Rough figures, taken from calculations and perturbed at random

Calculations on Feᵢ migration in 4H-SiC (2+ charge state) with approximate HSE06 (remark: At the highest saddle the closed shell isn't the lowest electronic state; If the spin changes on the way, to 4 unpaired electrons, the barrier in r2SCAN could be as low as 2.48 eV; If the spin changes on the way, to 4 unpaired electrons, the barrier in HSE06 could be as low as 2.27 eV; If the spin changes on the way, to 2 unpaired electrons, the barrier in r2SCAN in the smaller cell could be as low as 2.63 eV) yield a migration barrier in the (0 0 1) plane of 3.28 eV.

With approximate HSE06, we obtain for the V_Hf-Ta_Hf associate in ZrHfO₄ in Pc (long-range-ordered alloy) (remark: Ta_Hf–v_Hf(-4) may not be converged; Ta_Hf–v_Hf(-5) may not be converged) a (−4/−5) thermodynamic transition level above the valence band edge of 5.41 eV.